Task: estimate the ML-r2SCAN meta-GGA result for crystalline TiLa deposited on amorphous Al2O3, with 4.5 interfacial O atoms per nm² (remark: a learned potential made the glass).
Answer: unrelaxed work of adhesion 3.01 J/m²

Q: What does ML-r2SCAN meta-GGA give for largely disordered Zn3Ir deposited on amorphous ZrO2, with 4.5 interfacial O atoms per nm² (remark: a learned potential made the glass)?
A: The unrelaxed work of adhesion is 3.07 J/m².